About these data: all values are estimated by a machine-learned model of the named method and are neither calculated nor measured. Some random noise has been added.

If you need the bulk-to-interface segregation energy for N at an interstitial site at the interface between VGe2 and Si(100) (remark: an idealized interface), ML-predicted r2SCAN gives -2.12 eV.
Note on Al at an interstitial site at the interface between Ca and SiGe(110) (remark: an idealized interface): segregation energy per atom (most stable interface position minus a position inside the semiconductor) with ML-predicted r2SCAN is about -1.87 eV.
Next is the Pd2Si (Fe2P type)/SiGe(110) interface with a single P atom replacing Si (remark: an idealized interface), where ML-predicted r2SCAN puts the interfacial segregation energy at -1.4 eV.
The segregation energy (minimum dopant energy over interface sites minus its energy within the semiconductor) for the Sn/Si(111) heterointerface hosting interstitial Sc (remark: an idealized interface), according to ML-predicted r2SCAN, is about -1.96 eV.
Within the ML-predicted r2SCAN approximation, the dopant segregation energy (positive if the dopant prefers the semiconductor interior to every interface site) for a substitutional Te atom at the interface of Ge(100) with an overlayer of Zr2Si (remark: an idealized interface) takes the value -2.6 eV.
Result for an extra Na atom between lattice sites in the interfacial region of alpha-FeSi2/Si(100) (remark: an idealized interface), ML-predicted r2SCAN level, dopant segregation energy (best interface site relative to the semiconductor interior, negative if the interface is preferred): about -2.4 eV.
At the ML-predicted r2SCAN level, the segregation energy for Ti5Ge3 on SiGe(110) with N on a host lattice site at the interface (remark: an idealized interface) is -3.6 eV.
Next is an extra Ag atom between lattice sites at the boundary between Si(110) and a film of Nb (remark: an idealized interface), where ML-predicted r2SCAN puts the bulk-to-interface transfer energy (dopant energy at the best interface site minus that in the semiconductor) at -1.9 eV.
Applied to the Mo3Ge (A15)/Si(111) interface with substitutional Zn on the Si site (remark: an idealized interface), ML-predicted r2SCAN gives the segregation energy per atom (most stable interface position minus a position inside the semiconductor) as -2.01 eV.
The ML-predicted r2SCAN segregation energy (energy change on moving the dopant from inside the semiconductor to its most stable interface site) for a single H interstitial at the ScPd3/Si(111) interface (remark: an idealized interface) is -1.0 eV.
In this work, the segregation energy (negative when the best interface site is more stable than a site inside the semiconductor) for Ge substituting for Si at the Si(110) face beneath a layer of YIn3 (relaxed from COD 1539399) (remark: an idealized interface) at the ML-predicted r2SCAN level is -0.21 eV.
The ML-predicted r2SCAN number for the interface segregation energy (lowest-energy interface site minus semiconductor bulk site) of Te on the Si sublattice at the interface between Y3Ge5 (AlB2 type with ordered vacancies) and Si(111) (remark: an idealized interface) is -1.2 eV.
The predicted interface segregation energy (referenced to the dopant inside the semiconductor, negative if the best interface site attracts it) for the Zn interstitial at the interface between PtGe2 (CaCl2 type) and Si(100) (remark: an idealized interface), using ML-predicted r2SCAN, is -2.1 eV.
With exchange and correlation described by ML-predicted r2SCAN, the minimum segregation energy (interface minus semiconductor interior, at the most favourable site) for B substituting for Ge at the Nb3Au2/Ge(111) interface (remark: an idealized interface) is about -0.60 eV.
In this work, the energy of segregation (dopant at the optimal interface site minus dopant in the semiconductor) for a single B interstitial at the interface between Ir and Si(100) (remark: an idealized interface) at the ML-predicted r2SCAN level is -3.6 eV.
